film of M'-type GdTaO4(001) on tetragonal Cs2HgO2(001) | ML-r2SCAN+rVV10 (remark: this method failed a lab check) | work of separation 0.3 J/m²